These calculated values have been blurred a little, so none is exact

A zirconium-for-hafnium substitution adjacent to a hafnium vacancy in o-HfO2 [Pca2_1, #29] was studied in approximate HSE06 (remark: Zr_Hf–v_Hf(-4) may not be converged; Zr_Hf–v_Hf can rearrange into a lower defect), where its (2-/4-) level relative to the valence band maximum equals 2.28 eV.